Task: estimate the ML-DFT-r2SCAN result for Cu10OsRuO12 [C2/m, no. 12].
Answer: energy width of the spin-wave spectrum 147 meV

Task: estimate the ML-DFT-r2SCAN result for Y3Mn3BeCo4Si7 [I-4m2, no. 119].
Answer: energy width of the spin-wave spectrum 296 meV

Task: estimate the ML-r2SCAN+U result for Mn(SO4)Br [C2/c, no. 15].
Answer: energy width of the spin-wave spectrum 12.2 meV

Q: What does ML-r2SCAN+U give for FeB2F11 [Ibam, no. 72]?
A: The energy width of the spin-wave spectrum is 4.3 meV.